Estimated by a model fitted to DFT

aluminium nitride, (Mg_Al–Mn_i) defect complex / estimated HSE (remark: shallow levels aren't counted) / transition level ε(0/1-) measured from the VBM 3.89 eV